# Surrogate-model predictions for possibly hypothetical materials (not simulated directly)

When TaW4Sb (space group I4/mmm) is calculated with ML-r²SCAN, the phonon free energy Fph(100 K) is 23.1 meV atom⁻¹.